Estimates, from a fitted model

compound | ML-estimated transverse sound speed [mm/μs]
Mg$_2$Si$_{0.44}$Sn$_{0.55}$Bi$_{0.003}$As$_{0.007}$: 3.6
InSn$_{0.96}$Hf$_{0.04}$Te$_3$ (R$\bar{3}$, rhombohedral): 1.5
Fe$_{0.3}$Ag$_{0.7}$Cr$_2$S$_4$ (F$\bar{4}$3m, cubic): 2.7
TmNbCo2Sb2: 2.9
Ti$_3$NiC$_2$: 4.5
TiZnRu$_2$O$_2$: 3.2
Ba$_{0.1}$Sr$_{0.9}$CO$_3$: 2.7
HfNb2: 1.6
thulium(III) bromide: 1.4
RuSbSm: 2.3
BiCoHf: 2.3
Sc57Pd13: 2.7
Gd$_2$O$_{11}$W$_4$: 2.8
ClI3NaTm: 1.3
Nd$_3$ZrNiB$_{14}$: 5.0
Li$_2$TaF$_7$: 2.4